Estimated by a model fitted to DFT

The 1NN complex of a vacancy left by a missing O atom with the W_Hf substitutional defect in polar orthorhombic HfO2 was studied in surrogate HSE06, where its association energy for W_Hf(-3) + v_O(0) → W_Hf–v_O(-3) equals 1.66 eV.
Within estimated HSE06, Ge in place of one Si atom paired with a Pd_Si substitution in 4H-SiC is found to have a binding energy with pair and constituents neutral of -0.02 eV.
Within ML-estimated HSE06, W in place of one Hf atom beside In replacing a Hf atom in Hf0.5Zr0.5O2 in hafnia's polar orthorhombic form, with Hf and Zr in alternate (001) planes is found to have an energy gain upon In_Hf(-1) + W_Hf(0) → In_Hf–W_Hf(-1) of 0.04 eV.
Within surrogate HSE06, the F_i-Ni_i pair in m-ZrO2 is found to have a complex binding energy for total charge -1 of 0.4 eV.
Nb occupying one W site and Te substituting for Se on neighbouring sites in 2H-WSe2 was studied in ML-HSE06, where its binding energy in the neutral charge state equals -0.05 eV.
Within surrogate HSE06, Ag on Hf's site next to N on O's site in zircon-type HfSiO4 is found to have a binding energy (positive if they attract) (between neutral defects) of 3.45 eV.
A complex of tin substituting for silicon and a vacancy on the nitrogen site in β-Si3N4 was studied in ML-predicted HSE06, where its association energy for Sn_Si(0) + v_N(+1) → Sn_Si–v_N(+1) equals 1.68 eV.
The nearest-neighbour configuration of one O atom in place of a host N atom and one B atom in place of a host Al atom in wurtzite AlN was studied in estimated HSE06, where its complex binding energy with E_F at mid-gap equals 0.73 eV.
Within ML-estimated HSE06, substitutional Be on the In sublattice paired with Mg replacing an In atom in bixbyite In2O3 (Ia-3) is found to have a binding energy (positive if they attract) (Fermi level at mid-gap) of 0.24 eV.
O on C's site next to Pt on C's site in diamond was studied in estimated HSE06, where its complex binding energy, O_C(+1) + Pt_C(+1) → O_C–Pt_C(+2) equals 2.83 eV.
Within ML-estimated HSE06, the nearest-neighbour pair of a single Y atom replacing In and the In vacancy in zinc-blende InP (F-43m) is found to have a binding energy (positive if they attract) (Y_In(0) + v_In(-3) → Y_In–v_In(-3)) of 0.13 eV.
The Ag_Si-V_Ge complex in zinc-blende SiGe (F-43m) (an ordered alloy) was studied in ML-predicted HSE06, where its binding energy at E_F = mid-gap equals 2.37 eV.
Within estimated HSE06, the W_Ga-Y_Ga pair in beta-Ga2O3 is found to have a binding energy (positive if they attract) (Fermi level at the host's own trapped hole's level) of 0.04 eV.
Within ML-estimated HSE06, Zr on B's site next to a vacancy of B in cubic BN is found to have an association energy for Zr_B(+1) + v_B(-2) → Zr_B–v_B(-1) of 3.43 eV.
Within ML-estimated HSE06, Li replacing an Al atom paired with a Na_i interstitial in α-Al2O3 (R-3c) is found to have a binding energy (positive if they attract) (Li_Al(0) + Na_i(+1) → Li_Al–Na_i(+1)) of 0.8 eV.
Within ML-estimated HSE06, Fe in place of one La atom next to a H interstitial in hexagonal La2O3 is found to have a binding energy when E_F lies at mid-gap of 0.65 eV.
The first-neighbour pair formed by F substituting for N and Mo occupying one Ga site in wurtzite GaN (P63mc) was studied in surrogate HSE06, where its binding energy (positive if they attract) (F_N(0) + Mo_Ga(0) → F_N–Mo_Ga(0)) equals 0.95 eV.
S at an O site paired with a Fe interstitial in bixbyite Y2O3 was studied in ML-estimated HSE06, where its binding energy (positive if they attract) (Fermi level at mid-gap) equals 0.3 eV.
One Cd atom in place of a host Ce atom and the Ga_Ce substitutional defect side by side in ceria (CeO2) (Fm-3m) was studied in surrogate HSE06, where its binding energy (positive if they attract) (Fermi level at mid-gap) equals 0.16 eV.
Within ML-HSE06, interstitial N next to interstitial Na in bulk 2H-MoS2 is found to have a binding energy for all-neutral constituents of 1.43 eV.
Within ML-estimated HSE06, a complex of Mg at a Zn site and an O atom at an interstitial site in crystalline InGaZnO4, with Ga and Zn ordered in rows is found to have an energy lowering upon pairing, Mg_Zn(0) + O_i(-2) → Mg_Zn–O_i(-2) of 0.35 eV.
Substitutional Sr on the Zn site and one Ca atom in place of a host Zn atom side by side in zinc-blende ZnTe was studied in ML-predicted HSE06, where its binding energy, neutral complex from neutral partners equals -0.04 eV.
Manganese at a copper site next to a titanium atom occupying a copper site in Cu2O (Pn-3m) was studied in ML-predicted HSE06, where its equilibrium binding energy at the valence band's top equals -0.6 eV.
A Cu_i interstitial beside Se at an As site in zinc-blende BAs was studied in ML-predicted HSE06, where its defect-pair binding energy for Se_As(+1) + Cu_i(+1) → Se_As–Cu_i(+2) equals -0.48 eV.
S on the O sublattice with an extra H atom between lattice sites as its nearest neighbour in litharge-type SnO was studied in ML-HSE06, where its complex binding energy with E_F at the valence band's top equals 0.15 eV.
Within surrogate HSE06, Ca on Ti's site next to Si on Ti's site in tetragonal SrTiO3 is found to have a binding energy with pair and constituents neutral of 0.38 eV.
C occupying one Sc site with the S-on-O substitution as its nearest neighbour in cubic Sc2O3 (Ia-3) was studied in estimated HSE06, where its binding energy (positive if they attract) (C_Sc(-1) + S_O(0) → C_Sc–S_O(-1)) equals 2.01 eV.
Within ML-HSE06, the Hf_Ga-H_i complex in zinc-blende GaAs is found to have an energy gain upon Hf_Ga(+1) + H_i(-1) → Hf_Ga–H_i(0) of 0.86 eV.
Within estimated HSE06, substitutional silicon on the germanium sublattice next to a Te_Ge substitution in diamond-cubic Ge (Fd-3m) is found to have a binding energy (positive if they attract) (Si_Ge(0) + Te_Ge(+2) → Si_Ge–Te_Ge(+2)) of -0.08 eV.
Within estimated HSE06, a nearest-neighbor pair of N on the Si site and Ba on the Si site in orthorhombic Si2N2O is found to have a binding energy (positive if they attract) (Ba_Si(-1) + N_Si(+1) → Ba_Si–N_Si(0)) of 2.61 eV.
Cl at an interstitial site in the first coordination shell of one Na atom in an interstitial position in diamond cubic Si (Fd-3m) was studied in ML-HSE06, where its binding energy of the neutral pair equals 0.6 eV.
Within ML-HSE06, C on La's site next to Ti on La's site in rhombohedral perovskite LaAlO3 is found to have a binding energy associated with C_La(-4) + Ti_La(-1) → C_La–Ti_La(-5) of 0.76 eV.